formula & functional & remark & static dielectric constant ε$_0$ \\
\hline
amorphous Si–Li–B–O (24.4 at.% Si, 10.6 at.% Li, 4.3 at.% B and 60.6 at.% O) & ML-r2SCAN & a learned potential made the glass & 5.00 \\
amorphous K–Si–Ge–O (18.3 at.% K, 17.4 at.% Si, 6.8 at.% Ge and 57.5 at.% O) & ML-r2SCAN & a learned potential made the glass & 6.36 \\
amorphous B–Ca–O (33.7 at.% B, 7.9 at.% Ca and 58.4 at.% O) & ML-r2SCAN & a learned potential made the glass & 5.85 \\
amorphous Al41Hf32Ti27 oxynitride with 40% N & ML-r2SCAN & a learned potential made the glass & 19.5 \\
amorphous Ba–Si–O (37 at.% Ba, 8.7 at.% Si and 54.3 at.% O) & ML-r2SCAN & a learned potential made the glass & 16.1 \\
amorphous Si–Ba–O–N (29.9 at.% Si, 11.6 at.% Ba, 32.1 at.% O and 26.3 at.% N) & ML-r2SCAN & a learned potential made the glass & 9.8 \\
amorphous InGeP (atomic ratio In:Ge:P = 32:30:38) & ML-r2SCAN & a learned potential made the glass & 20.9 \\
amorphous Ge–Hf–O (29.3 at.% Ge, 4 at.% Hf and 66.7 at.% O) & ML-r2SCAN & a learned potential made the glass & 6.84 \\
amorphous GePTeSe (atomic ratio Ge:P:Te:Se = 25:13:16:46) & ML-r2SCAN & a learned potential made the glass & 12.0 \\
amorphous InGeSeS (atomic ratio In:Ge:Se:S = 33:28:23:16) & ML-r2SCAN & a learned potential made the glass & 25.9 \\
amorphous Ta49Hf29Al22 oxide & ML-r2SCAN & a learned potential made the glass & 15.8 \\
amorphous Si–Zr–Te–B–O–N (24.8 at.% Si, 5.7 at.% Zr, 5.7 at.% Te, 4.5 at.% B, 19.6 at.% O and 39.7 at.% N) & ML-r2SCAN & a learned potential made the glass & 10.6 \\
amorphous Ti44Y34Nb22 oxide & ML-r2SCAN & a learned potential made the glass & 24.9 \\
amorphous Ta49Ge27Hf24 oxide & ML-r2SCAN & a learned potential made the glass & 14.0 \\
amorphous GeSiTe (atomic ratio Ge:Si:Te = 11:39:50) & ML-r2SCAN & a learned potential made the glass & 13.4 \\
amorphous Ta–P–O (26.9 at.% Ta, 1.7 at.% P and 71.4 at.% O) & ML-r2SCAN & a learned potential made the glass & 17.9 \\
amorphous Si–La–Mg–O (19.9 at.% Si, 12.5 at.% La, 4.4 at.% Mg and 63.1 at.% O) & ML-r2SCAN & a learned potential made the glass & 11.4 \\
amorphous Si–Mg–O–N (33.9 at.% Si, 9.5 at.% Mg, 15.3 at.% O and 41.3 at.% N) & ML-r2SCAN & a learned potential made the glass & 8.8 \\
amorphous Si51Al49 oxynitride with 15% N & ML-r2SCAN & a learned potential made the glass & 6.61 \\
amorphous GeSbSe (atomic ratio Ge:Sb:Se = 30:22:48) & ML-r2SCAN & a learned potential made the glass & 22.7 \\
amorphous Si–B–Ta–O–N (28.6 at.% Si, 5.8 at.% B, 4.3 at.% Ta, 30.7 at.% O and 30.7 at.% N) & ML-r2SCAN & a learned potential made the glass & 7.12 \\
amorphous Hf–La–Si–O (21.9 at.% Hf, 8.3 at.% La, 4.5 at.% Si and 65.3 at.% O) & ML-r2SCAN & a learned potential made the glass & 18.2 \\
amorphous Sr61Si33Mg6 oxide & ML-r2SCAN & a learned potential made the glass & 10.8 \\
amorphous InSbTeSe (atomic ratio In:Sb:Te:Se = 21:27:26:26) & ML-r2SCAN & a learned potential made the glass & 34.5 \\
amorphous Zr–W–Al–O (21.1 at.% Zr, 6.4 at.% W, 4.5 at.% Al and 68.1 at.% O) & ML-r2SCAN & a learned potential made the glass & 18.3 \\
amorphous Si–W–O–N (27 at.% Si, 10 at.% W, 20.8 at.% O and 42.2 at.% N) & ML-r2SCAN & a learned potential made the glass & 9.9 \\
amorphous Zr–Nb–Si–O (18.2 at.% Zr, 8.9 at.% Nb, 4.8 at.% Si and 68.2 at.% O) & ML-r2SCAN & a learned potential made the glass & 19.2 \\
amorphous Sn–In–Ga–O (16.2 at.% Sn, 12.9 at.% In, 7.7 at.% Ga and 63.2 at.% O) & ML-r2SCAN & a learned potential made the glass & 14.7 \\
amorphous NbH (atomic ratio Nb:H = 79:21, 2.302 g/cm3) & ML-r2SCAN & a learned potential made the glass & 16.8 \\
amorphous Si–Ca–Al–B–O–N (25 at.% Si, 7.6 at.% Ca, 6.3 at.% Al, 3.4 at.% B, 28.8 at.% O and 28.8 at.% N) & ML-r2SCAN & a learned potential made the glass & 8.5 \\
amorphous S73La27 oxide & ML-r2SCAN & a learned potential made the glass & 8.5 \\
amorphous HfBNH (atomic ratio Hf:B:N:H = 18:42:19:21, 2.621 g/cm3) & ML-r2SCAN & a learned potential made the glass & 14.6 \\